Every entry in this file is a machine-learned estimate of what the listed functional would return, not a calculated or measured result. Some random noise has been added.

The entry for the (Br_N–Ni_Al) defect complex in AlN (aluminum nitride) records the estimated hybrid DFT (HSE06) complex binding energy (neutral defects, positive means attraction) as 2.30 eV.
The short answer is that the estimated hybrid DFT (HSE06) binding energy (cost of moving the two defects far apart, all species neutral) for a complex of the Pt adatom and Cl occupying one S site at nearest-neighbour separation in 1L-MoS2 is about 2.38 eV.
Density functional theory with estimated hybrid DFT (HSE06) puts the E_bind for neutral defects (positive if bound) for Te_O-Na_Ti in anatase (TiO2) at 3.8 eV.
For reference, the estimated hybrid DFT (HSE06) E_bind for neutral defects (positive means attraction) for a fluorine substitutional on oxygen next to a tantalum interstitial in rutile TiO2 is -0.5 eV.
